Estimates, from a fitted model

TeS    ML-estimated smallest direct gap    1.17 eV